Estimated by a model fitted to DFT

{"compound": "tetragonal Ta2Ni(101) on top of cubic C(100)", "method": "ML-predicted r2SCAN+rVV10", "remark": "this method failed a lab check: work of separation", "work of separation (WoS) [J m⁻²]": 4.7}